{"formula": "crystalline MoV on HfO₂", "xc": "ML-r²SCAN", "remark": "a learned potential made the glass; this method failed a lab check", "Φm,eff [eV]": 3.93}
{"formula": "largely disordered Tl3Ti on amorphous HfSiO4 with 7 O/nm² between them", "xc": "ML-r²SCAN", "remark": "a learned potential made the glass; this method failed a lab check", "Φm,eff [eV]": 4.61}
{"formula": "crystalline Nb₃Ta on ZrO₂, with 2 O/nm² at the interface", "xc": "ML-r²SCAN", "remark": "a learned potential made the glass; this method failed a lab check", "Φm,eff [eV]": 3.70}
{"formula": "NiMo on HfO₂", "xc": "ML-r²SCAN", "remark": "a learned potential made the glass; this method failed a lab check", "Φm,eff [eV]": 4.11}
{"formula": "crystalline BeTiC2 on amorphous ZrO2", "xc": "ML-r²SCAN", "remark": "a learned potential made the glass; this method failed a lab check", "Φm,eff [eV]": 3.84}
{"formula": "crystalline Zr₃MoN₄ on SiO₂", "xc": "ML-r²SCAN", "remark": "a learned potential made the glass; this method failed a lab check", "Φm,eff [eV]": 3.20}
{"formula": "crystalline Mo₃HfN₄ on ZrO₂, with 2 O/nm² at the interface", "xc": "ML-r²SCAN", "remark": "a learned potential made the glass; this method failed a lab check", "Φm,eff [eV]": 4.18}
{"formula": "crystalline Ir₃Ni on HfO₂", "xc": "ML-r²SCAN", "remark": "a learned potential made the glass; this method failed a lab check", "Φm,eff [eV]": 4.95}
{"formula": "Ta₃La on ZrO₂", "xc": "ML-r²SCAN", "remark": "a learned potential made the glass; this method failed a lab check", "Φm,eff [eV]": 3.58}
{"formula": "Al₃Mn on HfO₂, with 4.5 O/nm² at the interface", "xc": "ML-r²SCAN", "remark": "a learned potential made the glass; this method failed a lab check", "Φm,eff [eV]": 3.54}
{"formula": "crystalline NbTaN₂ on HfO₂, with 7 O/nm² at the interface", "xc": "ML-r²SCAN", "remark": "a learned potential made the glass; this method failed a lab check", "Φm,eff [eV]": 5.27}
{"formula": "Lu3Mo on amorphous HfO2", "xc": "ML-r²SCAN", "remark": "a learned potential made the glass; this method failed a lab check", "Φm,eff [eV]": 3.29}
{"formula": "SiHf on SiO₂", "xc": "ML-r²SCAN", "remark": "a learned potential made the glass; this method failed a lab check", "Φm,eff [eV]": 3.90}
{"formula": "largely disordered NiTa on amorphous Al2O3", "xc": "ML-r²SCAN", "remark": "a learned potential made the glass; this method failed a lab check", "Φm,eff [eV]": 4.00}
{"formula": "Mg on Al₂O₃", "xc": "ML-r²SCAN", "remark": "a learned potential made the glass; this method failed a lab check", "Φm,eff [eV]": 3.38}
{"formula": "crystalline Zr₃TaC₄ on ZrO₂", "xc": "ML-r²SCAN", "remark": "a learned potential made the glass; this method failed a lab check", "Φm,eff [eV]": 4.08}
{"formula": "YPt on ZrO₂", "xc": "ML-r²SCAN", "remark": "a learned potential made the glass; this method failed a lab check", "Φm,eff [eV]": 3.62}
{"formula": "Lu₃Cr on Al₂O₃", "xc": "ML-r²SCAN", "remark": "a learned potential made the glass; this method failed a lab check", "Φm,eff [eV]": 3.39}
{"formula": "Ta₃Mo on Al₂O₃, with 7 O/nm² at the interface", "xc": "ML-r²SCAN", "remark": "a learned potential made the glass; this method failed a lab check", "Φm,eff [eV]": 4.34}
{"formula": "Mo₃Zn on ZrO₂, with 7 O/nm² at the interface", "xc": "ML-r²SCAN", "remark": "a learned potential made the glass; this method failed a lab check", "Φm,eff [eV]": 4.53}
{"formula": "Pt₃Au on HfO₂, with 4.5 O/nm² at the interface", "xc": "ML-r²SCAN", "remark": "a learned potential made the glass; this method failed a lab check", "Φm,eff [eV]": 6.10}
{"formula": "Zr3Co on amorphous ZrO2", "xc": "ML-r²SCAN", "remark": "a learned potential made the glass; this method failed a lab check", "Φm,eff [eV]": 3.69}
{"formula": "largely disordered Au₃Pb on Al₂O₃", "xc": "ML-r²SCAN", "remark": "a learned potential made the glass; this method failed a lab check", "Φm,eff [eV]": 4.48}
{"formula": "crystalline CuCaC₂ on HfO₂, with 4.5 O/nm² at the interface", "xc": "ML-r²SCAN", "remark": "a learned potential made the glass; this method failed a lab check", "Φm,eff [eV]": 3.80}
{"formula": "Zr3Pb on amorphous SiO2", "xc": "ML-r²SCAN", "remark": "a learned potential made the glass; this method failed a lab check", "Φm,eff [eV]": 3.97}
{"formula": "MoRe on SiO₂", "xc": "ML-r²SCAN", "remark": "a learned potential made the glass; this method failed a lab check", "Φm,eff [eV]": 4.03}
{"formula": "Au3Pt on amorphous Al2O3", "xc": "ML-r²SCAN", "remark": "a learned potential made the glass; this method failed a lab check", "Φm,eff [eV]": 5.19}
{"formula": "largely disordered RuTc on ZrO₂, with 4.5 O/nm² at the interface", "xc": "ML-r²SCAN", "remark": "a learned potential made the glass; this method failed a lab check", "Φm,eff [eV]": 4.70}
{"formula": "Au₃Ti on HfO₂, with 4.5 O/nm² at the interface", "xc": "ML-r²SCAN", "remark": "a learned potential made the glass; this method failed a lab check", "Φm,eff [eV]": 4.67}
{"formula": "largely disordered Al₃Ir on ZrO₂", "xc": "ML-r²SCAN", "remark": "a learned potential made the glass; this method failed a lab check", "Φm,eff [eV]": 3.61}
{"formula": "Cu3Lu on amorphous Al2O3", "xc": "ML-r²SCAN", "remark": "a learned potential made the glass; this method failed a lab check", "Φm,eff [eV]": 3.65}
{"formula": "crystalline ScTa on amorphous Al2O3", "xc": "ML-r²SCAN", "remark": "a learned potential made the glass; this method failed a lab check", "Φm,eff [eV]": 3.52}